Task: estimate the ML-r2SCAN+rVV10 result for glassy Si-Al-Zr-O (cation ratio Si:Al:Zr = 49:34:17) (remark: a learned potential made the glass).
Answer: Young's modulus 89 GPa

Q: What does ML-r2SCAN give for orthorhombic ErRuSi2 (erbium ruthenium silicide) (Pmmn)?
A: The formation energy is -0.82 eV per atom.

Task: estimate the ML-r2SCAN+rVV10 result for glassy germanium-silicon-tellurium-selenium (25 at.% Ge, 34 at.% Si, 8 at.% Te and 33 at.% Se) (remark: a learned potential made the glass).
Answer: formation energy -0.07 eV/atom

Q: What does ML-r2SCAN give for a (010) slab of monoclinic Na4CuO3 (sodium copper oxide) (Cc)?
A: The ionization potential is 2.55 eV.

Task: estimate the ML-HSE06 result for F_{O} in monoclinic MgZn7O8 (magnesium zinc oxide) (Cm) (remark: further charges may be stable).
Answer: transition level above valence band (+1/0) 2.81 eV

Q: What does ML-r2SCAN+rVV10 give for triclinic Rb8Na4U3Se15 (rubidium sodium uranium selenide) (P-1)?
A: The hole mass is 5.3 m_e.

Q: What does an ML model of a learned potential give for glassy Al-Ta-Si-O (cation ratio Al:Ta:Si = 70:25:5)?
A: The density is 4.46 g/cm³.

Task: estimate the ML-r2SCAN+U result for monoclinic Au3Cr7O12 (gold chromium oxide) (P2/c).
Answer: mean electron effective mass 2.38 electron masses

Q: What does ML-r2SCAN with HSE06 band edges give for CuAl deposited on Si(110), with segregated In (remark: this method failed a lab check)?
A: The electron barrier is 0.58 eV.

Q: What does ML-PBEsol give for Ca4Pd4Sc3 (C2/c)?
A: The resistivity at 300 K is 70 μΩ cm.

Q: What does ML-r2SCAN+rVV10 with HSE06 band edges give for Zr(0001) on LiNbO3(11−20) (lithium niobate structure)?
A: The electron barrier is 0.69 eV.

Q: What does ML-r2SCAN give for triclinic Mn4MoGe7 (manganese molybdenum germanide) (P-1)?
A: The resistivity at 300 K is 104 μΩ cm.

Q: What does ML-r2SCAN give for NdV2GaO8 (C2/m)?
A: The electronic permittivity by r2SCAN is 3.97.

Task: estimate the ML-r2SCAN result for rhombohedral BaIn2Se2 (barium indium selenide) (R-3m).
Answer: formation energy -1.16 eV per atom

Task: estimate the ML-r2SCAN+rVV10 result for amorphous Si77H12N11 at 2.346 g/cm³ (remark: a learned potential made the glass).
Answer: formation energy 0.04 eV/atom

Task: estimate the ML-r2SCAN result for monoclinic Al2Br12C18O4 (P21/c).
Answer: formation energy -0.26 eV per atom